Estimates, from a fitted model

For each compound: ML-estimated hardness [GPa]; ML-estimated Debye temperature Θ_D [K]; ML-estimated formation enthalpy [eV atom⁻¹]
RhB2 | 17.1 590 -0.26
Na9TbTe6 | 0.93 200 -1.15
RbGdSnS4 | 1.87 200 -1.45